The ML-estimated Debye temperature of C0.9Mo0.1B2 equals 919 K.